Approximate values from a learned model.

We ran ML-DFT-HSE06 on As2BeGeNb2O13 in P-1, no. 2 and found that its estimated band gap Eg is 4.09 eV.

We ran ML-GW (G0W0 from r2SCAN) on Mg2O8Ti3 in C2/m, no. 12 and found that its estimated band gap Eg is 4.72 eV.

When CeGe2K2O6 in C2/m, no. 12 is calculated with ML-DFT-HSE06, the estimated band gap Eg is 2.92 eV.

We ran ML-DFT-HSE06 on PbMg2ZrO6 in R3 and found that its estimated band gap Eg is 3.55 eV.

When SSc3Se3 in I4_132, no. 214 is calculated with ML-DFT-HSE06, the estimated band gap Eg is 0.00 eV.

When Ca7Am14Zn5O46 in P-31m is calculated with ML-DFT-HSE06, the estimated band gap Eg is 1.56 eV.

When AgInSi2P4 in I-4 is calculated with ML-DFT-HSE06, the estimated band gap Eg is 1.78 eV.

When BeCa2Ge2O7 in P-42_1m, no. 113 is calculated with ML-DFT-HSE06, the estimated band gap Eg is 5.68 eV.